Estimated by a model fitted to DFT

With ML-estimated r²SCAN+rVV10, we obtain for a film of cubic PrMg(100) on cubic NdTe(100) a work of separation of 1.32 J/m². With ML-estimated r²SCAN+rVV10, we obtain for I4/mcm Fe2B(001) on I-42m NiSi3P4(100) (remark: this method failed a lab check: work of separation) a work of separation of 3.2 J/m². With ML-estimated r²SCAN+rVV10, we obtain for Y(0001) on Ta-ended TaB2(0001) (aluminium diboride structure) (remark: this method has passed no lab check, and failed one on pairs that react) a work of separation of 3.34 J/m². With ML-estimated r²SCAN+rVV10, we obtain for a film of orthorhombic ZrSi(010) on orthorhombic KAuO2(010) (remark: this method failed a lab check: work of separation) a work of separation of 0.29 J/m². With ML-estimated r²SCAN+rVV10, we obtain for a Nb(110) coating on Al-terminated 211 MAX-structured Ta2AlC(0001) (remark: this method has passed no lab check, and failed one on pairs that react) a work of separation of 4.1 J/m². With ML-estimated r²SCAN+rVV10, we obtain for a film of cubic TbMg(100) on cubic TiN(100) a work of separation of 2.1 J/m². Calculations on a film of tetragonal Ni3P(100) on orthorhombic CuSe2(101) with ML-estimated r²SCAN+rVV10 yield a work of separation of 2.01 J/m². With ML-estimated r²SCAN+rVV10, we obtain for a film of orthorhombic Ca2Ge(100) on rhombohedral AlF3(10-11) a work of separation of 1.14 J/m².